Surrogate-model predictions

Crystal  Method  Remark  Work of separation [J/m²]
Pm-3m Ti3AlN(100) on P-3m1 Ta2C(01-11)  estimated r²SCAN+rVV10  -  4.01
RuO2(101)/SrAl4O7(100) interface  estimated r²SCAN+rVV10  this method failed a lab check: work of separation  0.94
F-43m GaAs(110) on P4/nmm BiOCl(001)  estimated r²SCAN+rVV10  -  0.25
Ca(110)/SrPd2(111) interface  estimated r²SCAN+rVV10  -  1.83
AgScSe2(10-10)/TeO2(110) interface  estimated r²SCAN+rVV10  -  0.85
MnPd(101)/Hf3Te2(001) interface  estimated r²SCAN+rVV10  -  1.03
Fm-3m Co2FeGa(111) on Cmcm YGe(001)  estimated r²SCAN+rVV10  -  3.15
LaRh2(110)/Sn(110) interface  estimated r²SCAN+rVV10  -  2.83
YZn(110)/Li3PO4(100) interface  estimated r²SCAN+rVV10  this method failed a lab check: work of separation  1.23
Pd(100)/RbHoS2(10-14) interface  estimated r²SCAN+rVV10  this method failed a lab check: work of separation  1.53
P63/mmc V2GaC(10-10) on F-43m ScNiBi(110)  estimated r²SCAN+rVV10  this method failed a lab check: work of separation  1.65
Pm-3m YPd3(100) on I4mm Pb2ZrTiO6(110) [perovskite (100)]  estimated r²SCAN+rVV10  this method failed a lab check: work of separation  2.6
Pt3Sn(111)/ScB2(10−11) (aluminium diboride structure) interface  estimated r²SCAN+rVV10  this method has passed no lab check, and failed one on pairs that react  3.21
V3Si(110)/CoB(210) interface  estimated r²SCAN+rVV10  -  5.06
Pmc21 ScAlN2(100) [wurtzite (11-20)] on R-3m TlSbTe2(11-20)  estimated r²SCAN+rVV10  -  0.82
I-42m Cu2CdGeTe4(001) on I-43m Ca4Al6O13(100)  estimated r²SCAN+rVV10  -  0.5